Surrogate-model predictions

compound	method	remark	result
F-43m NiMnSb(110) on Fddd TiSi2(010)	estimated r²SCAN+rVV10	-	interface separation energy 2.39 J/m²
film of chromium (110) on lanthanum aluminate (11−20)	estimated r²SCAN+rVV10	this method failed a lab check: a work of adhesion's change between two substrates	work of interfacial separation per unit area 1.89 J/m²
orthorhombic cesium peroxide (011) grown on trigonal lanthanum oxyselenide (0001)	estimated r²SCAN+rVV10	-	interface separation energy 0.2 J/m²
film of CuAu (101) on baddeleyite-structured zirconia (001)	estimated r²SCAN+rVV10	this method failed a lab check: a work of adhesion's change between two substrates	work of interfacial separation per unit area 1.05 J/m²
film of cadmium (0001) on TiAl-terminated Ti$_{3}$AlN (001)	estimated r²SCAN+rVV10	this method has passed no lab check, and failed one on pairs that react	work of interfacial separation per unit area 1.72 J/m²
cubic LaPd$_{3}$ (100) grown on rhombohedral bismuth (01-15)	estimated r²SCAN+rVV10	-	interface separation energy 2.02 J/m²
P63/mmc V2GaC(0001) on R-3m RbHoS2(0001)	estimated r²SCAN+rVV10	this method failed a lab check: work of separation	interface separation energy 0.4 J/m²
L12-ordered CuAu$_{3}$ (110) grown on orthorhombic scandium(III) selenide (001)	estimated r²SCAN+rVV10	this method failed a lab check: work of separation	interface separation energy 1.22 J/m²